README: all listed values are machine-learned estimates of what the stated method would give and should not be cited as calculations or measurements. Some random noise has been added.

Applied to a layer of Ce(001) on a substrate of Zr-terminated ZrB2(0001) with 4.8e14 S atoms per square centimetre sandwiched between them (remark: this method has passed no lab check, and failed one on pairs that react), ML-r²SCAN+rVV10 gives the interfacial work of separation as about 2.7 J/m².
Property: binding energy (neutral pair from neutral constituents, positive = bound); system: a Cl substitutional on F paired with a Pt substitutional on Ca (ClF–PtCa) in fluorite CaF2; ML-HSE06 value: 1.0 eV.
If ML-r2SCAN is used for Ag at an interstitial site at the interface of HfSi2 on Ge(100) (remark: an idealized interface), the resulting segregation energy is -2.1 eV.
If you need the relaxed adhesion energy (work per area to split the interface, minimized over which surface keeps the impurity) for Al(111) on Ti-terminated TiB2(0001) with Mn at a coverage of 0.56 ML between them (remark: this method has passed no lab check, and failed one on pairs that react), ML-r²SCAN+rVV10 gives 5.2 J/m².
The ML-r2SCAN dopant segregation energy (best interface site relative to the semiconductor interior, negative if the interface is preferred) for one In atom in place of a host Si atom where La (fcc) meets Si(111) (remark: an idealized interface) is -0.9 eV.
[ML-r2SCAN] The relaxed separation work (lower of the values for leaving the impurity on the film or on the substrate) for the interface between TiN(001) and HfSi(111) containing 7.3 atoms/nm² of Cl (remark: not checked against measurements) is 0.29 J/m².
The value we adopt for the ML-HSE06 binding energy (positive if they attract) (between neutral defects) of the Ta_Si-Zn_Si associate in zircon-type hafnium silicate is about 5.6 eV.
Our ML-r2SCAN estimate of the work of separation (relaxed separated slabs minus the joined interface, per unit area, with the impurity on its preferred side) for the Cu(111)/MoO2(100) interface with 13.4 atoms of F per square nanometre (remark: not checked against measurements) is 1.0 J/m².
Applied to the NiGe/Si(111) interface with Sb occupying one Si site (remark: an idealized interface), ML-r2SCAN gives the segregation energy (final minus initial energy as the dopant leaves the semiconductor interior for the best interface site) as about -0.85 eV.
For substitutional C on the Si site at the plane of contact between Sc5Si3 (Mn5Si3 type) and SiGe(100) (remark: an idealized interface), the ML-r2SCAN segregation energy (energy change on moving the dopant from inside the semiconductor to its most stable interface site) is about -1.50 eV.
Note that the ML-r2SCAN relaxed interfacial work of separation for the Pb(001)/NiSi(111) interface after the addition of an amount of F equivalent to 0.56 ML (remark: not checked against measurements) is 0.63 J/m².
Method: ML-r²SCAN+rVV10; property: relaxed work of separation (cost per unit area of detaching the film, with the impurity on the more favourable face); structure: the interface between Ni(111) and N-terminated Ta2N(-12-11) containing O impurities at 1.4e15 cm⁻² (remark: this method has passed no lab check, and failed one on pairs that react); value: 0.78 J/m².
[ML-r2SCAN] The segregation energy for S substituting for Ge at an interface site in the Na/Ge(110) stack (remark: an idealized interface) is -4.30 eV.
What does ML-r2SCAN give for the segregation energy (final minus initial energy as the dopant leaves the semiconductor interior for the best interface site) of the TaYO4/Si(100) heterointerface hosting Se substituting for Si (remark: an idealized interface; a learned potential made the glass)? -0.8 eV.
We consider the interface between RuAl(110) and NbB(111) containing 4.9 atoms/nm² of N (remark: this method has passed no lab check, and failed one on pairs that react), for which the ML-r²SCAN+rVV10 film-substrate work of separation (including relaxation, with the impurity remaining on the surface where it is more stable) is 3.33 J/m².
In this work, the work of separation after relaxation for Fe(110) bonded to Ni2Si(210) with 12.9 atoms/nm² of S in between (remark: this method has passed no lab check, and failed one on pairs that react) at the ML-r²SCAN+rVV10 level is 1.04 J/m².
The short answer is that the ML-r2SCAN segregation energy (negative when the best interface site is more stable than a site inside the semiconductor) for an interstitial W atom at the interface that Ge(100) forms with NiGa (remark: an idealized interface) is about -3.25 eV.
